{"formula": "Lu4Al2O9", "sg": "P21/c", "case": "interstitial Lu", "xc": "ML-r2SCAN with HSE06 band edges", "remark": "further charges may be stable", "(+1/0) CTL above the VBM [eV]": 5.40}
{"formula": "monoclinic vanadium nickel germanide (V6NiGe11)", "sg": "P2, No. 3", "xc": "ML-DFT-r2SCAN", "ρ(300 K) [micro-ohm cm]": 116}
{"formula": "tetragonal gallium tantalum oxide (GaTaO4)", "sg": "I-4, No. 82", "xc": "ML-r2SCAN+rVV10", "hole effective mass [m0]": 6.7}
{"formula": "melt-quenched amorphous SiSrAlON (24.7 at.% Si, 11.4 at.% Sr, 3.1 at.% Al, 51 at.% O and 9.7 at.% N)", "xc": "ML-DFT-r2SCAN", "remark": "a learned potential made the glass", "per-atom formation energy [eV per atom]": -2.75}
{"formula": "GaAs–In0.25Al0.375Ga0.375As0.75P0.25 heterointerface on a (110) In0.1875Ga0.8125As substrate", "xc": "ML-HSE06+SOC", "remark": "this method failed a lab check", "valence band step from In0.25Al0.375Ga0.375As0.75P0.25 to GaAs [eV]": 0.32}
{"formula": "monoclinic cesium lanthanum plutonium sulfide (Cs3LaPu2S6)", "sg": "C2/m, No. 12", "xc": "ML-DFT-r2SCAN", "εs": 13.1}
{"formula": "TaNi2 on AlGaAs2(110)", "xc": "ML-DFT-r2SCAN", "interfacial energy per unit area (γ_int) [J/m2]": 1.06}
{"formula": "Zn (10-10)/single-layer ZrSe2", "xc": "ML-r2SCAN+rVV10 with HSE06 band edges", "remark": "this method failed a lab check", "electron injection barrier [eV]": 0.26}
{"formula": "Zr2Ni3Si", "sg": "P63/mmc", "xc": "ML-DFT-r2SCAN", "plasma frequency ωp [eV]": 2.94}
{"formula": "tetragonal MgCu2GeTe4", "sg": "I-42m, No. 121", "case": "point defect Mg_Ge", "xc": "ML-r2SCAN+rVV10 with HSE06 band edges", "remark": "further charges may be stable", "(0/−1) CTL above the VBM [eV]": 0.06}
{"formula": "GaP–AlAs heterointerface on a (001) GaAs0.4375P0.5625 substrate", "xc": "ML-HSE06+SOC", "remark": "this method failed a lab check", "valence band step from AlAs to GaP [eV]": 0.05}
{"formula": "amorphous Ba70Bi30 oxide", "xc": "ML-r2SCAN+rVV10", "remark": "a learned potential made the glass", "density [g/cc]": 6.24}
{"formula": "AlGeO3", "sg": "C2/m", "case": "at 300 K", "xc": "ML-DFT-r2SCAN", "kL (no isotope scattering) [W/m·K]": 40}
{"formula": "rhombohedral Al2O3 (0001) covered by cubic Ca (111)", "xc": "ML-r2SCAN+rVV10", "remark": "this method failed a lab check", "work of separation W_sep [J/m2]": 1.89}
{"formula": "rhombohedral Sb", "sg": "R-3m, No. 166", "case": "isolated S solute atom", "xc": "ML-r2SCAN+rVV10", "impurity solution energy relative to its pure element [eV]": 0.23}
{"formula": "Mo9Ge", "sg": "P-4m2", "xc": "ML-DFT-r2SCAN", "estimated bandgap energy [eV]": 0.00}